Rough figures, taken from calculations and perturbed at random.

Note on the ML WSe2/Ag(100) interface (remark: this method failed a lab check: a barrier's change between two contacts, against spectra): φ_Bn with approximate r²SCAN+rVV10 with HSE06 band edges is about 0.4 eV.
This section concerns Ti on Ga's site next to a vacancy of O in β-Ga2O3 (C2/m), whose (+/0) defect level above the top of the valence band in approximate PBE0 is 3.88 eV.
The E_bind (E_F at the CBM, isolated defects minus complex) for the (Mg_In + Se_P) complex in cubic InP (No. 216), according to approximate HSE06, is about 0.31 eV.
For a system consisting of the Mo impurity in Al at T = 750 K, the approximate r2SCAN GB segregation free energy is -0.30 eV.
With the approximate r2SCAN functional, the E(interstitial in GaAs bulk) − E(main interface site) for an interstitial F atom at the GaAs-on-Ge(110) interface (1.46·10¹⁴ at./cm²) works out to 0.13 eV.
